a-SiO2/a-HfO2 heterostructure with a ternary oxide interlayer of 50 cation% Ac and 50 cation% Gd by ML-DFT-r2SCAN (remark: a learned potential made the glass; this method failed a lab check; the HfO2 is largely crystalline) => threshold-voltage change (ΔV_TH) -0.55 V
Na2CaCdNiGe in P-4 by ML-DFT-r2SCAN => estimated band gap 0.0 eV
Pnnm FeSe2(010) on F-43m GaP(110) by ML-r²SCAN+rVV10 with HSE06 band edges => band offset VBM(film) − VBM(substrate) 0.3 eV
Ca2Be3Ni15O20 in P2_1/m, monoclinic by ML-DFT-r2SCAN => ε_s 13
interface between Na (110) and V2C (111) (ζ-Fe2N type) by ML-r²SCAN+rVV10 (remark: this method failed a lab check) => interfacial cleavage energy 1.3 J/m^2
Pt3Sn5Ge in I-4m2, tetragonal by ML-DFT (LDA) => shear modulus 28 GPa
K3Na3Ce2Np4Se12 in P-31m, trigonal, (10-12) surface by ML-DFT-r2SCAN => E_vac − E_VBM 3.5 eV
La2RuIrIn4 in Amm2, orthorhombic by ML-DFT-r2SCAN => incompressibility 84 GPa
Mn4SbPt15 in P6_3/mmc, hexagonal, (0001) surface by ML-BEEF-vdW, on RPBE's structures => CO adsorption energy (BEEF-vdW) -1.4 eV
interface between Rh (111) and YVO4 (100) (zircon type) by ML-r²SCAN+rVV10 with HSE06 band edges => barrier height Φ_Bn 0.7 eV
YSb3Co4O12 in Im-3 by ML-r²SCAN+U => hole eff. mass 5 m_e
1L-HfSe2 contacted by TaN (110) by ML-r²SCAN+rVV10 with HSE06 band edges (remark: this method failed a lab check) => barrier height Φ_Bn 0.1 eV
RbLuO2 in P63/mmc by ML-DFT-r2SCAN => mean linear CTE at 300 K 12 10⁻⁶/K
Ra3Ru2O7 in Ccce, Ru and Ra on each other's sites, charge: 0 by ML-DFT-r2SCAN => formation energy of a close antisite pair 5.4 eV
Cu7Th in Fm-3m, cubic by ML-DFT-r2SCAN => electron-phonon resistivity at 300 K 22 μΩ cm
a-SiO2/a-HfO2 heterostructure with a ternary oxide interlayer of 50 cation% Sn and 50 cation% Te by ML-DFT-r2SCAN (remark: a learned potential made the glass; this method failed a lab check; the HfO2 is largely crystalline) => threshold-voltage change (ΔV_TH) -0.41 V
Pmc2_1 AlInN2 (100) [wurtzite (11-20)] deposited on Fm-3m BaSe (100) by ML-r²SCAN+rVV10 (remark: this method failed a lab check) => work of separation (WoS) 0.8 J/m^2
Ir2SnH in Pmmn, orthorhombic by ML-DFT-r2SCAN => incompressibility 217 GPa
NiS2O7 in P-1, at 300 K by ML-r²SCAN+U => phonon thermal conductivity of the isotopically pure crystal 2.1 W m⁻¹ K⁻¹
Hf4Ga9Co2Pt in R3m, rhombohedral by ML-DFT-r2SCAN => estimated band gap 0.0 eV
R-3c TeO3 (11-20) deposited on R-3c InF3 (11-20) by ML-r²SCAN+rVV10 (remark: this method failed a lab check) => work of separation (WoS) 2.1 J/m^2
Mn2I4O9 in P-1, triclinic by ML-r²SCAN+U => estimated band gap 1.2 eV
Ba3Ga2CuCl9 in P1, triclinic by ML-r²SCAN and r²SCAN+rVV10 => optical permittivity ε_opt 3.5
1L-PdS2 contacted by VS2 by ML-r²SCAN+rVV10 => work per unit area to rigidly separate the interface 0.3 J/m^2
amorphous As58Ta23Ti19 oxide by an ML model of a learned potential => ρ_mass 4.5 g cm⁻³
Na3Ti2O2(PO4)2F in Fmm2, orthorhombic, F self-interstitial (F_i) by ML-DFT-HSE06 (remark: further charges may be stable) => (+/0) thermodynamic transition level above the valence band edge 1.5 eV
MgGe4V7O16 in R-3m, rhombohedral, (0001) surface by ML-r²SCAN+U => surface energy per unit area 0.9 J/m^2
double-layer ScSiP2S6 by ML-r²SCAN+rVV10 (remark: this method failed a lab check) => reversible work of separation per unit interface area 0.23 J/m^2
Cs3Tl7Bi4 in P3m1, trigonal, (11-21) surface by ML-RPBE => ΔE_H (RPBE) 0.2 eV
melt-quenched amorphous C-Si-H-Ca (33 at.% Si, 25 at.% H and 8 at.% Ca, balance C, 2.562 g/cm3) by ML-r²SCAN+rVV10 (remark: a learned potential made the glass) => Young's modulus (Y) 185 GPa
1L-ZrS3 contacted by Ir (100) by ML-r²SCAN+rVV10 with HSE06 band edges (remark: this method failed a lab check) => barrier height Φ_Bn 0.3 eV
Pr3BiO7 in P-1, triclinic by ML-r²SCAN and HSE06 => ε_s 20